# ML-estimated atomic volume of KNdCdSe3: 29.3 Å³

Students should remember that NaLiNb2Cr2O9 has an ML-estimated volume per atom of 11.51 Å³.

In rhombohedral SrLi5Sn4 [R3m, no. 160], ML-estimated mean atomic volume is 22.7 Å³.

Input parameters for NdIr4Ge8: ML-estimated mean atomic volume = 17.17 Å³ per atom

The ML-estimated volume per atom exhibited by RbNOF2 is 17.4 Å³.

The ML-estimated atomic volume associated with Ho5Rh1.92Al0.08In4 is 22.7 Å³.

At ambient conditions the ML-estimated volume per atom of MnSiO is 13.72 Å³.

CaZr2S5 has an ML-estimated volume per atom of 21.9 Å³.